orthorhombic CaFe₂B₆ [Immm] by ML-r2SCAN -> resistivity ρ at 300 K 46.2 μΩ-cm
YLuO₃/PbZrₓSn₁₋ₓO₃ (x = 0.25) (substrate: SrHf₀.₂₅Ti₀.₇₅O₃(001)) by an ML model of a dielectric-dependent hybrid + spin-orbit coupling (remark: this method failed a lab check) -> valence band step from the second layer to the first layer -0.05 eV